Note: every value here is a machine-learned estimate of the named method's result; none was calculated or measured. Some random noise has been added.

For a single Zr interstitial next to one Sn atom in place of a host Ge atom in Ge, we find the ML-HSE06 neutral-pair binding energy (positive when the pair is more stable than its separate neutral parts) to be 0.1 eV.
The value we adopt for the ML-r2SCAN best-site segregation energy of the Mo3Ge/Ge(111) heterointerface hosting In on a host lattice site (remark: an idealized interface) is -0.54 eV.
ML-r2SCAN puts the segregation energy per dopant atom for one C atom in place of a host Si atom in the interfacial region of Mo/Si(111) (remark: an idealized interface) at 0.0 eV.
ML-HSE06 puts the defect-defect binding energy for Sn occupying one Si site immediately neighbouring Sb substituting for C in 4H-SiC (remark: all defects neutral) at 0.15 eV.
ML-HSE06 pairing energy (isolated neutral defects minus neutral pair, positive if bound) for a pair of adjacent defects in zinc-blende CdTe comprising Se at a site normally held by Te and a single Cu atom replacing Cd: about 0.1 eV.
Method: ML-r2SCAN; property: solute segregation energy (energy with the dopant at its preferred interface site less that with it in the semiconductor); structure: an interface between Tl and SiGe(001) containing an interstitial Zr atom (remark: an idealized interface); value: about -1.4 eV.
Q: What is the ML-r2SCAN segregation energy per atom (most stable interface position minus a position inside the semiconductor) for Se substituting for Si at the interface of Pt3Si on SiGe(110) (remark: an idealized interface)? A: -2.28 eV.
This section concerns Cu at a site normally held by Te in the first coordination shell of the Zn adatom in monolayer MoTe2, whose complex binding energy (sum of the two neutral formation energies minus that of the neutral pair) in ML-HSE06 is 1.46 eV.
Q: What is the ML-r2SCAN segregation energy (energy change on moving the dopant from inside the semiconductor to its most stable interface site) for the Cr (bcc)/SiGe(001) heterointerface hosting the O_i defect (remark: an idealized interface)? A: -1.1 eV.
For reference, the ML-HSE06 neutral-state binding energy for the 1NN complex of the B_Ge substitutional defect with the Ag-on-Ge substitution in SiGe is about 0.34 eV.
Using ML-HSE06, we find that the cluster binding energy (isolated neutral vacancy and dopants minus the neutral cluster) for a vacancy whose nearest neighbours include two C and one Sb in Si is 2.67 eV.
Within ML-r2SCAN, the relaxed separation energy per unit area for Sn(100)/CuAl2-type Mo2B(101) with O at a dose of 2.5e14 cm^-2 between film and substrate (remark: not checked against measurements) comes to 1.9 J/m².
ML-r2SCAN predicts the bulk-to-interface segregation energy for the ScRh3 (relaxed from COD 2310176)/Si(110) interface with one P atom in place of a host Si atom (remark: an idealized interface) to be -1.29 eV.
This section concerns Br at a site normally held by O adjacent to a single B interstitial in polar orthorhombic HfO2, whose neutral-pair binding energy in ML-HSE06 is about -0.8 eV.
For the segregation energy per atom (most stable interface position minus a position inside the semiconductor) of the Ga_Si substitutional defect at the interface of Sn on Si(111) (remark: an idealized interface), ML-r2SCAN yields -0.94 eV.
For a system consisting of the nearest-neighbour pair of the H interstitial and P on the Mg sublattice in rock-salt MgO, the ML-HSE06 binding energy (energy released when two neutral defects form a neutral pair) is about 3.46 eV.
